These calculated values have been blurred a little, so none is exact

At the approximate HSE06 level, a V_B vacancy paired with a hydrogen atom at an interstitial site in bulk hexagonal BN (remark: v_B can rearrange into a lower defect) shows a defect-pair binding energy for v_B(-1) + H_i(-1) → v_B–H_i(-2) of 4.58 eV.

At the approximate HSE06 level, Si replacing a Zr atom next to Si replacing a Zr atom in monoclinic ZrO2 (remark: some electrons of Si_Zr–Si_Zr(-2) may be the host's own) shows a transition level above valence band (0/-2) of 4.91 eV.

At the approximate r2SCAN level, interstitially diffusing Sb in charge state +5 in garnet Y3Al5O12 (remark: In r2SCAN a form with the displaced host atom further from the guest, or the host further rearranged, lies up to 0.6 eV below the lowest compact form) shows a migration barrier (in all three dimensions) of 2.19 eV.

According to approximate HSE06, a complex of P in place of one S atom and Ta substituting for Mo in molybdenite (MoS2) (P63/mmc) has a E_B (neutral) of -0.11 eV.